{"compound": "Ge/Si1−xGex (x = 0.03125) heterostructure grown on GaAs(110)", "method": "ML-HSE06 + SOC", "remark": "this method failed a lab check", "band offset VBM(Ge) − VBM(Si0.96875Ge0.03125) [eV]": 0.58}
{"compound": "Si1−xGex (x = 0.90625)/InxGa1−xAs (x = 0.0625) heterostructure grown on InP(001)", "method": "ML-HSE06 + SOC", "remark": "this method failed a lab check", "band offset VBM(Si0.09375Ge0.90625) − VBM(In0.0625Ga0.9375As) [eV]": 0.47}
{"compound": "GaAs1−xPx (x = 0.0625)/GaAs1−xPx (x = 0.1875) heterostructure grown on In0.375Ga0.625P(001)", "method": "ML-HSE06 + SOC", "remark": "this method failed a lab check", "band offset VBM(GaAs0.9375P0.0625) − VBM(GaAs0.8125P0.1875) [eV]": 0.07}
{"compound": "In0.375Ga0.625As0.875Sb0.125/In0.875Ga0.125As0.125P0.875 heterostructure grown on GaAs(001)", "method": "ML-HSE06 + SOC", "remark": "this method failed a lab check", "band offset VBM(In0.375Ga0.625As0.875Sb0.125) − VBM(In0.875Ga0.125As0.125P0.875) [eV]": 0.60}
{"compound": "In0.625Ga0.375As0.6875P0.3125/In0.3125Al0.0625Ga0.625As0.8125P0.1875 heterostructure grown on In0.875Al0.125As(110)", "method": "ML-HSE06 + SOC", "remark": "this method failed a lab check", "band offset VBM(In0.625Ga0.375As0.6875P0.3125) − VBM(In0.3125Al0.0625Ga0.625As0.8125P0.1875) [eV]": -0.09}
{"compound": "MgS0.125Se0.625Te0.25/Al0.4375Ga0.5625As0.375P0.625 heterostructure grown on GaAs(001)", "method": "ML-HSE06 + SOC", "remark": "this method failed a lab check", "band offset VBM(MgS0.125Se0.625Te0.25) − VBM(Al0.4375Ga0.5625As0.375P0.625) [eV]": -0.63}
{"compound": "GaAs/AlxGa1−xAs (x = 0.75) heterostructure grown on Ge(110)", "method": "ML-HSE06 + SOC", "remark": "this method failed a lab check", "band offset VBM(GaAs) − VBM(Al0.75Ga0.25As) [eV]": 0.44}
{"compound": "Ge/In0.75Al0.25P on In0.6875Al0.3125As(001)", "method": "ML-HSE06 + SOC", "remark": "this method failed a lab check", "band offset VBM(Ge) − VBM(In0.75Al0.25P) [eV]": 1.09}
{"compound": "Hg0.125Mg0.875Se/CdS0.5Se0.5 on GaSb(001)", "method": "ML-HSE06 + SOC", "remark": "this method failed a lab check", "band offset VBM(Hg0.125Mg0.875Se) − VBM(CdS0.5Se0.5) [eV]": -0.26}
{"compound": "ZnSe/GaP0.9375Sb0.0625 on GaAs(110)", "method": "ML-HSE06 + SOC", "remark": "this method failed a lab check", "band offset VBM(ZnSe) − VBM(GaP0.9375Sb0.0625) [eV]": -0.77}
{"compound": "Hg0.1875Mg0.8125S/GaAs0.8125P0.1875 on GaAs(110)", "method": "ML-HSE06 + SOC", "remark": "this method failed a lab check", "band offset VBM(Hg0.1875Mg0.8125S) − VBM(GaAs0.8125P0.1875) [eV]": -1.90}
{"compound": "In0.8125Ga0.1875As/In0.125Ga0.875As0.625Sb0.375 on InAs(001)", "method": "ML-HSE06 + SOC", "remark": "this method failed a lab check", "band offset VBM(In0.8125Ga0.1875As) − VBM(In0.125Ga0.875As0.625Sb0.375) [eV]": -0.38}
{"compound": "InxAl1−xP (x = 0.6875)/MgSe1−xTex (x = 0.625) heterostructure grown on In0.0625Ga0.9375As(001)", "method": "ML-HSE06 + SOC", "remark": "this method failed a lab check", "band offset VBM(In0.6875Al0.3125P) − VBM(MgSe0.375Te0.625) [eV]": -0.09}
{"compound": "Al0.9375Ga0.0625As0.5625P0.4375/Ge heterostructure grown on GaAs(110)", "method": "ML-HSE06 + SOC", "remark": "this method failed a lab check", "band offset VBM(Al0.9375Ga0.0625As0.5625P0.4375) − VBM(Ge) [eV]": -1.37}
{"compound": "AlP1−xSbx (x = 0.1875)/AlAs1−xPx (x = 0.125) heterostructure grown on InP(110)", "method": "ML-HSE06 + SOC", "remark": "this method failed a lab check", "band offset VBM(AlP0.8125Sb0.1875) − VBM(AlAs0.875P0.125) [eV]": 0.15}
{"compound": "Zn0.0625Cd0.4375Mg0.5Se/CdxMg1−xTe (x = 0.375) heterostructure grown on CdTe(001)", "method": "ML-HSE06 + SOC", "remark": "this method failed a lab check", "band offset VBM(Zn0.0625Cd0.4375Mg0.5Se) − VBM(Cd0.375Mg0.625Te) [eV]": -0.39}
{"compound": "Cd0.625Mg0.375S0.5625Te0.4375/Hg0.5625Zn0.4375Se0.6875Te0.3125 on InAs0.625P0.375(001)", "method": "ML-HSE06 + SOC", "remark": "this method failed a lab check", "band offset VBM(Cd0.625Mg0.375S0.5625Te0.4375) − VBM(Hg0.5625Zn0.4375Se0.6875Te0.3125) [eV]": -0.39}
{"compound": "Si0.09375Ge0.90625/In0.125Al0.875P0.75Sb0.25 on GaAs(001)", "method": "ML-HSE06 + SOC", "remark": "this method failed a lab check", "band offset VBM(Si0.09375Ge0.90625) − VBM(In0.125Al0.875P0.75Sb0.25) [eV]": 0.84}
{"compound": "ZnxCd1−xSe (x = 0.3125)/HgxMg1−xS (x = 0.125) heterostructure grown on InP(001)", "method": "ML-HSE06 + SOC", "remark": "this method failed a lab check", "band offset VBM(Zn0.3125Cd0.6875Se) − VBM(Hg0.125Mg0.875S) [eV]": 1.00}
{"compound": "Al0.375Ga0.625As/MgS on InP(001)", "method": "ML-HSE06 + SOC", "remark": "this method failed a lab check", "band offset VBM(Al0.375Ga0.625As) − VBM(MgS) [eV]": 2.31}
{"compound": "GaN/InxGa1−xN (x = 0.1875) heterostructure grown on Al0.1875Ga0.8125N(0001)", "method": "ML-HSE06 + SOC", "remark": "this method failed a lab check", "band offset VBM(GaN) − VBM(In0.1875Ga0.8125N) [eV]": -0.24}
{"compound": "HgxMg1−xSe (x = 0.375)/GaSb heterostructure grown on GaSb(001)", "method": "ML-HSE06 + SOC", "remark": "this method failed a lab check", "band offset VBM(Hg0.375Mg0.625Se) − VBM(GaSb) [eV]": -1.51}
{"compound": "ZnTe/InxGa1−xSb (x = 0.0625) heterostructure grown on ZnTe(001)", "method": "ML-HSE06 + SOC", "remark": "this method failed a lab check", "band offset VBM(ZnTe) − VBM(In0.0625Ga0.9375Sb) [eV]": -0.77}
{"compound": "GaSb/InxAl1−xSb (x = 0.8125) heterostructure grown on InAs(001)", "method": "ML-HSE06 + SOC", "remark": "this method failed a lab check", "band offset VBM(GaSb) − VBM(In0.8125Al0.1875Sb) [eV]": -0.17}